Surrogate-model predictions

## θ-Al2O3, +2 state of substitutional Se on the O sublattice diffusing with a O vacancy
ML-HSE06 results
migration barrier: 2.56 eV

## zinc-blende ZnTe, Pt_int(0)
surrogate r2SCAN results
energy barrier for diffusion (excluding formation): 0.55 eV

## SiO2 [P3221], migration of interstitial Ga, α-quartz, charge +1
ML-predicted r2SCAN results
energy barrier for diffusion (excluding formation): 0.32 eV

## TiN [Fm-3m], Lu_N–V_N complex, rock-salt
estimated r2SCAN results
hopping barrier for long-range diffusion: 3.75 eV

## fluorite CaF2, vacancy-assisted N on F sites (with V_F) [-1]
estimated r2SCAN results
migration barrier: 1.42 eV

## LiTaO3, Pt on interstitial sites, q = 0, rhombohedral
ML-estimated r2SCAN results
activation energy for migration: 1.3 eV

## WC-type TaN, substitutional Sn on the Ta sublattice diffusing with a Ta vacancy
surrogate r2SCAN results
energy barrier for diffusion (excluding formation): 3.62 eV

## 3C-SiC, K_Si–V_Si pair with charge +1
ML-r2SCAN results
diffusion barrier: 5.49 eV

## CdTe [F-43m], Br in interstitial configuration carrying total charge -1, zinc-blende
ML-r2SCAN results
migration barrier: 0.85 eV

## YOF, Ti interstitial in the +2 charge state, rhombohedral
surrogate HSE06 results
migration barrier: 1.77 eV

## GaN [P63mc], Cu on interstitial sites, q = +2, wurtzite
surrogate r2SCAN results
migration enthalpy: 0.83 eV

## Y2O3, interstitial N atoms [-1], bixbyite
ML-HSE06 results
kinetic barrier to long-range diffusion: 1.68 eV

## Sc2O3 [Ia-3], migration of interstitial S, bixbyite, charge -2
ML-predicted HSE06 results
migration barrier: 1.86 eV

## YF3, S_F bound to a nearest-neighbour F vacancy in charge state -2, orthorhombic
ML-r2SCAN results
kinetic barrier to long-range diffusion: 1.99 eV

## GeO2 [P42/mnm], +3 state of mobile interstitial In, rutile
ML-predicted HSE06 results
migration barrier: 0.58 eV

## GaAs [F-43m], S migration by the interstitial mechanism, zinc-blende, charge +2
ML-predicted r2SCAN results
migration barrier: 1.21 eV